Q: What does ML-r2SCAN+rVV10 give for monolayer InSe on Pb(111)?
A: The ideal work of separation (unrelaxed) is 0.35 J/m².

Q: What does ML-HSE06 + spin-orbit coupling give for the interface of InAlAs (In content 50%) with AlGaAs (Al content 50%) on InP(001) (remark: this method failed a lab check)?
A: The band offset CBM(Al$_{0.5}$Ga$_{0.5}$As) − CBM(In$_{0.5}$Al$_{0.5}$As) is 0.19 eV.

Q: What does ML-DFT (r2SCAN) give for the (11$\bar{2}$1) facet of RhIrCo$_{4}$Fe$_{9}$La$_{2}$ (P6/mmm)?
A: The workfunction is 3.73 eV.

Task: estimate the ML-r2SCAN+rVV10 with HSE06 band edges result for the Pt(001)/Sc$_{2}$O$_{3}$(110) interface.
Answer: electron Schottky barrier 3.01 eV

Q: What does ML-DFT (r2SCAN) give for the (311) facet of RuCoMn$_{2}$ (F$\bar{4}$3m)?
A: The surface energy γ is 2.22 J/m².

Task: estimate the ML-hybrid DFT (HSE06) result for CoZn$_{2}$TeO$_{6}$ (C2/c).
Answer: ε$_{inf}$ 3.82

Task: estimate the ML-DFT (r2SCAN) result for BaLaHo2Mg2 (P4/mmm) (remark: 4f levels left out).
Answer: estimated bandgap energy 0.00 eV

Task: estimate the ML-DFT (r2SCAN) result for Ag$_2$BeF$_6$ (No. 13) (remark: without LO-TO splitting).
Answer: ω$_{max}$(Γ) 790 1/cm

Q: What does ML-DFT (r2SCAN) give for rock-salt CrC?
A: The electron-phonon resistivity at 300 K is 29.4 μΩ-cm.

Task: estimate the ML-r2SCAN+rVV10 result for amorphous La89Al8Si3 oxynitride with 6% N (remark: a learned potential made the glass).
Answer: elastic modulus 79 GPa

Task: estimate the ML-r2SCAN+rVV10 with HSE06 band edges result for R-3m Bi2Se3(0001) on P4mm PbTiO3(100).
Answer: band offset VBM(Bi$_{2}$Se$_{3}$) − VBM(PbTiO$_{3}$) 0.00 eV

Q: What does ML-r2SCAN+rVV10 give for glassy Sr$_{0.53}$Zr$_{0.37}$Si$_{0.1}$O$_{1.47}$ (remark: a learned potential made the glass)?
A: The formation energy per atom is -3.40 eV per atom.

Q: What does ML-hybrid DFT (HSE06) give for Al$_{2}$BeLa$_{2}$O$_{7}$ (P$\bar{4}$2$_{1}$m)?
A: The estimated bandgap energy is 6.04 eV.

Q: What does ML-r2SCAN+rVV10 with HSE06 band edges give for Ca$_{2}$Ta$_{2}$O$_{7}$(110) [Fd$\bar{3}$m] covered by Cu$_{2}$SiS$_{3}$(010) [Cc]?
A: The band offset VBM(Cu$_{2}$SiS$_{3}$) − VBM(Ca$_{2}$Ta$_{2}$O$_{7}$) is 1.26 eV.

Task: estimate the ML-r2SCAN+rVV10 result for Ag$_{2}$Li$_{6}$Se$_{3}$S$_{7}$ (P$\bar{1}$).
Answer: hole effective mass m$_{h}$* 1.41 m_e

Q: What does ML-HSEsol give for Ga$_{3}$In$_{9}$As$_{4}$P$_{8}$ (P4/nmm)?
A: The static dielectric constant is 13.6.

Q: What does ML-r2SCAN+U+rVV10 give for Cd$_{7}$VBr$_{16}$Cl$_{8}$ (Cm)?
A: The shear modulus G is 6.7 GPa.

Task: estimate the ML-DFT (r2SCAN) result for CaYAgF6 (P3).
Answer: ε$_{inf}$ 2.57

Task: estimate the ML-DFT (r2SCAN) result for the (11$\bar{2}$0) facet of Mn$_{2}$Tb$_{3}$C$_{6}$ (P6$_{3}$/m).
Answer: energy of adsorption of OH (r²SCAN meta-GGA) -2.45 eV

Q: What does ML-r2SCAN+rVV10 give for AcBr3 (R-3c)?
A: The bulk modulus B is 19.0 GPa.

Q: What does ML-hybrid DFT (HSE06) give for Pb$_{3}$Th$_{3}$Cs$_{2}$IF$_{19}$ (Pnma)?
A: The estimated bandgap energy is 4.32 eV.

Q: What does ML-r2SCAN+rVV10 with HSE06 band edges give for CsICl$_{2}$(12$\bar{3}$2) [R$\bar{3}$m] covered by BaF$_{2}$(111) [Fm$\bar{3}$m]?
A: The band offset VBM(BaF$_{2}$) − VBM(CsICl$_{2}$) is -2.50 eV.

Q: What does ML-DFT (r2SCAN) give for Mg$_{4}$Pd$_{3}$ (R$\bar{3}$m)?
A: The plasma frequency ω$_{p}$ is 6.45 eV.

Q: What does ML-r2SCAN+rVV10 give for MnTiO$_{3}$(0001) [R$\bar{3}$] on RuAl$_{2}$(001) [Fddd] (remark: this method failed a lab check)?
A: The work of separation (WoS) is 1.40 J/m².